ML estimates

Calculations on La(0001) [P6_3/mmc] on a SnO2(100) [P4_2/mnm] substrate with ML-r2SCAN+rVV10 with HSE06 band edges (remark: this method failed a lab check) yield an n-SBH of -0.7 eV. Calculations on PaAs(100) [Fm-3m] on an OsAl2(001) [I4/mmm] substrate with ML-r2SCAN+rVV10 with HSE06 band edges (remark: this method failed a lab check) yield an n-SBH of 0.4 eV. With ML-r2SCAN+rVV10 with HSE06 band edges, we obtain for La(0001) [P6_3/mmc] on a Bi2Se3(0001) [R-3m] substrate (remark: this method failed a lab check) an n-SBH of -0.6 eV. Calculations on Be(10-10) [P6_3/mmc] on a VFeSb(110) [F-43m] substrate with ML-r2SCAN+rVV10 with HSE06 band edges (remark: this method failed a lab check) yield an n-SBH of 0.6 eV. With ML-r2SCAN+rVV10 with HSE06 band edges, we obtain for NiAl(110) [Pm-3m] on a RuSb2(010) [Pnnm] substrate, lattice match 2 (remark: this method failed a lab check) an n-SBH of -0.1 eV. Calculations on Mo2N(101) [I4_1/amd] on a BAs(111)A [F-43m] substrate, lattice match 3 with ML-r2SCAN+rVV10 with HSE06 band edges (remark: this method failed a lab check) yield an n-SBH of 1.2 eV. Calculations on Cu3Al(100) [Pmmn] on a CdCN2(01-12) [R-3m] substrate with ML-r2SCAN+rVV10 with HSE06 band edges (remark: this method failed a lab check) yield an n-SBH of 2.0 eV. With ML-r2SCAN+rVV10 with HSE06 band edges, we obtain for P4/nmm TaMoN(001) on Fm-3m HfO2(110) (remark: this method failed a lab check) an n-SBH of 1.2 eV. With ML-r2SCAN+rVV10 with HSE06 band edges, we obtain for P-6m2 MoP(10-10) on Pnma SrZrO3(010), fit 2 (remark: this method failed a lab check) an n-SBH of 2.1 eV. Calculations on Pmmn Cu3Sn(100) on P3121 Te(10-10) with ML-r2SCAN+rVV10 with HSE06 band edges (remark: this method failed a lab check) yield an n-SBH of 0.3 eV. Calculations on NdSe(100) [Fm-3m] on a GaAs(110) [F-43m] substrate, lattice match 2 with ML-r2SCAN+rVV10 with HSE06 band edges (remark: this method failed a lab check; 4f levels left out) yield an n-SBH of 0.8 eV. Calculations on ScAl3(100) [Pm-3m] on a CaZn2P2(0001) [P-3m1] substrate with ML-r2SCAN+rVV10 with HSE06 band edges (remark: this method failed a lab check) yield an n-SBH of 0.8 eV.